Rough figures, taken from calculations and perturbed at random.

If you need the solute energy within In0.25Ga0.75As referenced to that within GaAs for Te in place of As at the interface of In0.25Ga0.75As on GaAs(001) (1.56×10¹⁴ per cm²), approximate HSE06 gives about -0.2 eV.
Approximate r²SCAN (0/−) CTL above the VBM for a pair made of a carbon vacancy and a carbon vacancy (V_C–V_C) in 4H-SiC: about 2.1 eV.
For reference, the approximate HSE06 binding energy for neutral defects (energy released on pairing) for a pair made of nitrogen-site oxygen and aluminum-site magnesium (O_N–Mg_Al) in AlN is about 5.71 eV.
With the approximate r2SCAN with HSE06 band edges functional, the hole Schottky barrier for HfNi2Ga on BeTe(001) (remark: this method failed its lab check) works out to 0.81 eV.
